According to ML-r²SCAN+rVV10, DyAgSe₂ (P2₁2₁2₁) has an average acoustic velocity of 2.07 km s⁻¹. According to ML-r²SCAN+rVV10, KAlTeSe (I2₁2₁2₁) has an average acoustic velocity of 2.03 km s⁻¹. According to ML-r²SCAN, Ti₅Mn₄Fe (P4/mmm) has an average acoustic velocity of 3.46 km s⁻¹. According to ML-r²SCAN+rVV10, Sr₅GeTe₃ (Pm-3m) has an average acoustic velocity of 2.45 km s⁻¹. According to ML-r²SCAN, Hf₈MnSi₄GeP₂ (Fmmm) has an average acoustic velocity of 3.34 km s⁻¹. At the ML-r²SCAN level, Sc₂HfY₃ (P4/mmm) shows an average acoustic velocity of 2.64 km s⁻¹. According to ML-r²SCAN, MgFe₄Zn₂In (P4/mmm) has an average acoustic velocity of 2.65 km s⁻¹. At the ML-r²SCAN+rVV10 level, Zn2InPS2 (Pca21) shows an average acoustic velocity of 3.07 km s⁻¹. According to ML-r²SCAN, Zr₇CN₈ (Fm-3m) has an average acoustic velocity of 5.35 km s⁻¹. At the ML-r²SCAN level, BaLiSc₈As₇ (Pm) shows an average acoustic velocity of 3.43 km s⁻¹. At the ML-r²SCAN level, Cu3Au2Al4 (C2/m) shows an average acoustic velocity of 2.54 km s⁻¹. According to ML-r²SCAN+U, K₄ThF₈ (Pnma) has an average acoustic velocity of 2.28 km s⁻¹. At the ML-r²SCAN+rVV10 level, TiTaZr (P4/nmm) shows an average acoustic velocity of 2.39 km s⁻¹. According to ML-r²SCAN+U, SrMgNiF₆ (I-42m) has an average acoustic velocity of 3.02 km s⁻¹. According to ML-r²SCAN, HoAuAl (Pnma) has an average acoustic velocity of 2.45 km s⁻¹. According to ML-r²SCAN+U, Mn2Si2W3O14 (P1) has an average acoustic velocity of 3.34 km s⁻¹.